These calculated values have been blurred a little, so none is exact.

The binding energy E$_b$ ((C$_{\mathrm{N}}$-V$_{\mathrm{B}}$)[+] formed from C$_{\mathrm{N}}$[+] + V$_{\mathrm{B}}$[0], positive means attraction) obtained with approximate DFT-HSE06 for a C substitutional on N next to a B-site vacancy (C$_{\mathrm{N}}$–V$_{\mathrm{B}}$) in h-BN (P6$_3$/mmc) (remark: C_N–v_B(+1) can rearrange into a lower defect; C_N–v_B can rearrange into a lower defect; v_B can rearrange into a lower defect) is 5.45 eV.
For reference, the approximate DFT-r2SCAN segregation energy at the most favorable site for Mg in Cu at 400 K is about -0.57 eV.
Approximate DFT-HSE06 binding energy E$_b$ (neutral pair from neutral constituents, positive means attraction) for Nb on Mo's site next to P on S's site in 2H-MoS2 (P63/mmc): -0.51 eV.
Based on approximate DFT-r2SCAN, the binding energy E$_b$ ((Sc$_{\mathrm{Al}}$-Zr$_{\mathrm{Al}}$)[0] formed from Sc$_{\mathrm{Al}}$[0] + Zr$_{\mathrm{Al}}$[0], positive means attraction) for a Sc substitutional on Al next to a Zr substitutional on Al (Sc$_{\mathrm{Al}}$–Zr$_{\mathrm{Al}}$) in 2H-AlN is estimated at 0.3 eV.
In this work, the conduction-band offset (InP minus GeTe) for F-43m InP(110) on Fm-3m GeTe(110) at the approximate r2SCAN+rVV10 with HSE06 band edges level is 0.07 eV.
